Q: What does ML-r2SCAN give for In₁₇VAl₁₈GeP₃₇ [Pm]?
A: The linear birefringence is 0.050.

Q: What does ML-PBE0, of the electrons alone, at long wavelengths give for the rubidium erbium aluminum oxide Rb₂ErAlO₄ [I4̄]?
A: The linear birefringence is 0.009.

Task: estimate the ML-HSE06 result for Th₆Hf₂Nd₁₂CeO₃₆ [P4/mmm].
Answer: linear birefringence 0.018

Q: What does ML-HSE06 give for RbMgCO₃F [P6̄2m]?
A: The linear birefringence is 0.104.

Task: estimate the ML-HSE06 result for KHoS₂O₈ [P1̄].
Answer: linear birefringence 0.048

Q: What does ML-HSE06 give for ordered CaSe₀.₅S₀.₅ [P4̄m2]?
A: The linear birefringence is 0.000.

Q: What does ML-r²SCAN+U and HSE06 give for Cu₂Sr₂GeF₁₂ [P1̄]?
A: The linear birefringence is 0.037.

Task: estimate the ML-HSE06 result for calcium hexafluoroplatinate [C2/m].
Answer: linear birefringence 0.038

Q: What does ML-HSE06 give for the barium calcium oxide BaCa₂O₃ [Pnma]?
A: The linear birefringence is 0.015.

Task: estimate the ML-r²SCAN and r²SCAN+rVV10 result for AlLaGe₃Se₁₁ [Imm2].
Answer: linear birefringence 0.271

Q: What does ML-r²SCAN, of the electrons alone, at long wavelengths give for the yttrium copper arsenide Y₃Cu₃As₄ [P2₁/c]?
A: The linear birefringence is 0.122.

Q: What does ML-HSE06 give for ScBa₃S₄Br [Pc]?
A: The linear birefringence is 0.045.

Task: estimate the ML-r²SCAN and r²SCAN+rVV10 result for Hg3AsSe4I [I-42m].
Answer: linear birefringence 0.384

Q: What does ML-r²SCAN, of the electrons alone, at long wavelengths give for Sc4Zn9Ru2 [Cc]?
A: The linear birefringence is 0.214.

Q: What does ML-HSE06 give for the silver bismuth lanthanum sulfide Ag₂BiLaS₄ [P2/m]?
A: The linear birefringence is 0.334.

Task: estimate the ML-r2SCAN result for RaGaTaO5 [P-6m2].
Answer: linear birefringence 0.047